# ML estimates for real and hypothetical materials (not simulated directly)

We ran ML-r2SCAN+rVV10 on Cu2In4S5SiTe5 (#160) and found that its predicted band gap is 0.00 eV.
We ran ML-DFT-r2SCAN on the (102) surface of KAu3Cu4 (P4/mmm) and found that its surface energy is 0.73 J/m2.
We ran ML-DFT-r2SCAN on AlSb24As7S48 (Cm) (at 300 K) and found that its isotopically pure lattice thermal conductivity is 0.73 W/(m K).
We ran ML-rev-vdW-DF2 on Cs3CuRb4S2Se2 (#115) and found that its formation energy is -1.01 eV/atom.
When Rh2SnZn (#225) is calculated with ML-DFT-r2SCAN, the predicted band gap is 0.00 eV.
When F-43m AlAs(110) on R-3m RbLaS2(10-14) is calculated with ML-r2SCAN+rVV10 with HSE06 band edges, the valence offset (film less substrate) is 1.11 eV.
We ran ML-r2SCAN+rVV10 on Eu and Si on each other's sites in EuSiP (P4/nmm) (charge: 0) and found that its energy to exchange two nearby atoms is 4.02 eV.
We ran ML-r2SCAN+rVV10 on BiLa4LuO (#63) and found that its predicted band gap is 0.00 eV.
When interstitial B in GeSe2 (I-42d) is calculated with an ML model of the study of a defect (r2SCAN+rVV10, against HSE06's band edges) (remark: further charges may be stable), the defect's formation energy in mid-gap, under the growth that favours it is 2.31 eV.
When a cubic Na(110)/cubic YRh2(111) stack is calculated with ML-r2SCAN+rVV10 (remark: this method failed a lab check), the work of separation is 1.40 J/m².
We ran ML-RPBE on a (131) slab of AsIr5 (#65) and found that its adsorption energy of O by RPBE is 0.78 eV.
We ran ML-r2SCAN+rVV10 on a (100) slab of S2Sb2Te (#62) and found that its ionization potential is 5.23 eV.